# Properties predicted by machine learning for possibly hypothetical materials (not calculations)

| Formula | Symmetry | Case | Functional | Remark | Result |
|---|---|---|---|---|---|
| SiSe₂(010)/V₂B₃(010) junction | - | - | ML-r²SCAN+rVV10 | this method failed a lab check | work of separation 2.2 J/m² |
| YAs/Ga₂AsP(110) Schottky contact | - | - | ML-r²SCAN with HSE06 band edges | this method failed a lab check | electron barrier 1.2 eV |
| Zn₅Fe₆Y₃ | Immm, #71 | neutral V_Fe, Fe-rich | ML-r²SCAN | - | formation energy 1.1 eV |
| amorphous (SnO₂)₀.₅₇₃(In₂O₃)₀.₁₂₄(GeO₂)₀.₁₈(ZnO)₀.₁₂₄ | - | - | ML-r²SCAN | a learned potential made the glass | static dielectric constant 14 |